{"formula": "cubic Au(111) contact on rhombohedral B6P(01-12)", "xc": "ML-r2SCAN+rVV10 with HSE06 band edges", "remark": "this method failed a lab check", "φBn [eV]": 1.56}
{"formula": "film of hexagonal GaN(11-20) on orthorhombic Sr2Si(100)", "xc": "ML-r2SCAN+rVV10 with HSE06 band edges", "valence band offset of the film with respect to the substrate [eV]": -1.80}
{"formula": "La in the Pt matrix (T = 650 K)", "xc": "ML-r²SCAN", "ΔG_seg at grain boundaries [eV]": -1.39}
{"formula": "film of trigonal HfS2(0001) on tetragonal SnO2(110), coincidence cell 3", "xc": "ML-r2SCAN+rVV10 with HSE06 band edges", "valence band offset of the film with respect to the substrate [eV]": 2.13}
{"formula": "Y2Ge2O7", "sg": "Fd-3m", "case": "Ge-site Sb (Sb_Ge), growth conditions giving the lowest defect formation energy", "xc": "ML-r2SCAN with HSE06 band edges", "remark": "further charges may be stable", "defect formation enthalpy with the Fermi energy at midgap [eV]": -0.46}
{"formula": "HfSnS3", "sg": "Pnma", "case": "Hf-site Ca (Ca_Hf)", "xc": "ML-r2SCAN+rVV10 with HSE06 band edges", "remark": "further charges may be stable", "trap level Et − Ev (0/-) [eV]": 0.04}
{"formula": "amorphous Al2O3–SiO2–Y2O3 (50.4 mol% Al2O3, 40 mol% SiO2, 9.6 mol% Y2O3)", "xc": "ML-r²SCAN", "remark": "a learned potential made the glass", "zero-frequency dielectric constant": 8.3}
{"formula": "amorphous SiO2/HfO2 interface modified by an oxide layer of 50 at.% Ce and 50 at.% Dy on a cation basis", "xc": "ML-r²SCAN", "remark": "a learned potential made the glass; this method failed a lab check; the HfO2 is largely crystalline", "threshold-voltage change (ΔVTH) [V]": -0.445}
{"formula": "Tl4ZnPdSe4", "sg": "I-4", "xc": "ML-HSE06", "predicted energy gap [eV]": 0.62}
{"formula": "Zn in the W matrix (T = 400 K)", "xc": "ML-r²SCAN", "ΔG_seg at grain boundaries [eV]": -0.93}
{"formula": "PdTe2–single-layer ZrSe3 interface", "xc": "ML-r2SCAN+rVV10 with HSE06 band edges", "remark": "this method failed a lab check", "φBn [eV]": 0.41}
{"formula": "Sr2InAlSe5", "sg": "Cmc21", "xc": "ML-r2SCAN+rVV10", "predicted energy gap [eV]": 1.76}